Approximate values: calculated results with some random noise added.

This section concerns vacancy-assisted diffusion of substitutional Co on Ta sites in WC-type NTa, whose top of the highest hop in which the guest moves in approximate r2SCAN is about 1.2 eV.
According to approximate r2SCAN+rVV10, the unrelaxed work of separation for monolayer ZrS2 on In(001) equals 0.92 J/m².
This section concerns vacancy-assisted diffusion of substitutional Co on W sites in W, whose vacancy formation energy in approximate r2SCAN is 3.74 eV.
The conduction offset (film less substrate) that approximate r2SCAN+rVV10 with HSE06 band edges assigns to the tetragonal ZnP$_{2}$ (001)/cubic Sc$_{2}$O$_{3}$ (100) heterojunction is about -1.98 eV.
The short answer is that the approximate r2SCAN+rVV10 with HSE06 band edges hole barrier from the lower sheet into the upper for an AlOCl/TeO$_{2}$ van der Waals heterostructure (remark: this method failed a lab check: barrier for holes) is about 2.30 eV.
Going by approximate HSE06, the binding energy (positive if they attract) (between neutral defects) for Pt on Si's site next to interstitial Na in diamond cubic Si (Fd-3m) should be 0.9 eV.
Approximate r2SCAN | Na dissolved in W at 850 K | segregation energy at the deepest site | -1.4 eV
The hole barrier from the first layer into the second for the Si$_{0.84375}$Ge$_{0.15625}$/Si$_{0.9375}$Sn$_{0.0625}$ interface (substrate: Si$_{0.75}$Ge$_{0.25}$(001)), according to approximate HSE06 + spin-orbit coupling, is -0.1 eV.
Q: What is the approximate HSE06 + spin-orbit coupling hole barrier from the first layer into the second for the Hg$_{0.5}$Zn$_{0.5}$Se/MgS$_{0.6875}$Se$_{0.3125}$ interface (substrate: InP(110))? A: about 1.19 eV.
For interstitial Cu at the InAs/GaSb(001) interface (1.33×10¹⁴ per cm²), the segregation energy (from the interior of GaSb) expected from approximate r2SCAN is -0.26 eV.
The approximate r2SCAN functional places the segregation energy (from the interior of Si0.5Ge0.5) for Al in place of Ge or Si at the interface of Si0.5Ge0.5 on Si(111) (0.65×10¹⁴ per cm²) (remark: the alloy is an ordered stand-in) at about 0.02 eV.
The table lists the approximate HSE06 binding energy (positive if they attract) (between neutral defects) for the Ge-Sr pair (Ge$_{\mathrm{Zr}}$–Sr$_{\mathrm{Zr}}$) in monoclinic O$_{2}$Zr (remark: the host may rearrange around Ge_Zr–Sr_Zr(0); the host may rearrange around Sr_Zr(0)) as about 1.1 eV.
Based on approximate r2SCAN+rVV10 with HSE06 band edges, the hole barrier for Pm-3m FeNi3(110) on R-3 CaMgC2O6(10-11) (remark: this method failed a lab check: a barrier's change between two metals on one substrate) is estimated at about 4.78 eV.
Approximate HSE06 predicts the binding energy (positive if they attract) (between neutral defects) for the N-P pair (N$_{\mathrm{Ge}}$–P$_{\mathrm{Ge}}$) in Ge to be 1.46 eV.
[approximate HSE06] The binding energy (positive if they attract) (between neutral defects) for the Sn-O pair (Sn$_{\mathrm{In}}$–O$_{\mathrm{i}}$) in bixbyite In$_{2}$O$_{3}$ (No. 206) is about 0.05 eV.
The predicted activation energy of diffusion for vacancy-assisted diffusion of substitutional Au on Al sites in Al, using approximate r2SCAN, is about 1.38 eV.
